ML-r²SCAN+rVV10 with HSE06 band edges gives P4/mbm Mo3B2(100) on R-3m Ba3As2O8(01-12) (remark: this method failed a lab check) an Ec − EF at the interface of 1.7 eV.